Sc6Pd2Pt5Au5 (Pmmn) / ML-DFT (r2SCAN) / cohesive energy 5.31 eV/atom
Ca35B3C2 (P-3m1) / ML-DFT (r2SCAN) / cohesive energy 2.65 eV/atom